formula & symmetry & method & remark & highest-frequency Γ mode without LO–TO splitting [1/cm] \\
\hline
Sb2SiS6 & P2/c & ML-r²SCAN & without LO-TO splitting & 566 \\